Machine-learning estimates, not calculations

{"compound": "ScRh₃(110) [Pm3̄m]/BN(110) [F4̄3m]", "method": "ML-predicted r2SCAN+rVV10", "remark": "this method failed a lab check: work of separation", "ideal work of separation [J/m^2]": 1.99}
{"compound": "Cu₂CdGeTe₄(001) [I4̄2m]/Na₃OCl(100) [Pm3̄m]", "method": "ML-predicted r2SCAN+rVV10", "ideal work of separation [J/m^2]": 0.86}
{"compound": "K(110) [Im3̄m]/SiGe(110) [F4̄3m]", "method": "ML-predicted r2SCAN+rVV10", "remark": "this method failed a lab check: work of separation", "ideal work of separation [J/m^2]": 1.1}
{"compound": "FeNi(101) [P4/mmm]/Ti(0001) [P6₃/mmc]", "method": "ML-predicted r2SCAN+rVV10", "ideal work of separation [J/m^2]": 4.79}